Surrogate-model predictions

tetragonal ZnSnP<sub>2</sub>(100) covered by rock-salt NbN(100) was studied in ML-r²SCAN+rVV10 (remark: this method failed a lab check: work of separation), where its work of separation equals 1.04 J m⁻².

Within ML-r²SCAN+rVV10, rhombohedral Ga<sub>2</sub>O<sub>3</sub>(01-12) covered by orthorhombic Nb<sub>3</sub>B<sub>4</sub>(001) (remark: this method failed a lab check: work of separation) is found to have a work of separation of 2.81 J m⁻².

Pm-3m PrB6(111) on Pm-3m ScAl3(111) was studied in ML-r²SCAN+rVV10, where its work of separation equals 2.88 J m⁻².

Within ML-r²SCAN+rVV10, tetragonal TiSb<sub>2</sub>(101) covered by tetragonal Ti<sub>5</sub>Se<sub>4</sub>(110) is found to have a work of separation of 1.05 J m⁻².